Machine-learning estimates, not calculations

compound & theory & remark & work of separation [J/m²] \\
\hline
R-3m MoB2(10-11) on Fm-3m NdSe(100) & ML-r2SCAN+rVV10 & - & 2.31 \\
Pnma ZrGe(010) on P4/mmm FeNi(101) & ML-r2SCAN+rVV10 & - & 3.26 \\
Pm-3m LaSn3(111) on Fm-3m Li2O(111) & ML-r2SCAN+rVV10 & this method failed a lab check: work of separation & 0.48 \\
tetragonal Mn2Au(110) on top of cubic CdS(111)A & ML-r2SCAN+rVV10 & this method failed a lab check: work of separation & 1.21 \\
cubic ThN(100) on top of hexagonal LaCu2(0001) & ML-r2SCAN+rVV10 & - & 2.43 \\
orthorhombic SrGd2O4(001) on top of trigonal SrZn2P2(0001) & ML-r2SCAN+rVV10 & - & 0.82 \\
orthorhombic CrB(010) on top of orthorhombic ZnSb(010) & ML-r2SCAN+rVV10 & this method failed a lab check: work of separation & 2.54 \\
orthorhombic Nb3B4(001) on top of monoclinic Ta2Se3(10-1) & ML-r2SCAN+rVV10 & - & 2.05 \\
orthorhombic Ti6Ge5(011) on top of trigonal BaMg2Bi2(10-11) & ML-r2SCAN+rVV10 & this method failed a lab check: work of separation & 1.31 \\
F-43m AlP(111)A on Fm-3m BaF2(111) & ML-r2SCAN+rVV10 & - & 1.03 \\
Fm-3m Cu(111) on Cmce Ba2PdF6(111) & ML-r2SCAN+rVV10 & this method failed a lab check: work of separation & 0.47 \\
Pm-3m BaZrO3(100) on C2/c Ba2ZnO3(001) & ML-r2SCAN+rVV10 & - & 1.65 \\